Actually the ML-estimated cell parameter a of hexagonal KTaSi3O9 (No. 188) is 6.81 Å.